Estimated by a model fitted to DFT

{"formula": "P6/mmm YGa2(11-20) on Fm-3m Li2O(111)", "xc": "ML-r²SCAN+rVV10", "remark": "this method failed a lab check: work of separation", "separation work [J/m2]": 0.69}
{"formula": "Zr3Al3C5(0001)/Hf(0001) stack", "xc": "ML-r²SCAN+rVV10", "separation work [J/m2]": 4.29}